# Output of a DFT surrogate for materials that may not exist (not simulated directly)

R-3 NiTiO3(0001) on F-43m ZnSe(110) / ML-r2SCAN+rVV10 with HSE06 band edges / valence band step from the substrate to the film: -1.31 eV
CsH2Li2O10S2 (C2/m, #12), (20-1) slab, from the bulk band edges / ML-DFT (r2SCAN) / ionization potential (IP): 7.68 eV
GeO4V (P-42_1m, #113) / ML-r2SCAN+U / estimated E_gap: 1.47 eV
MnRhY (P-62m, #189) / ML-DFT (r2SCAN) / estimated E_gap: 0.00 eV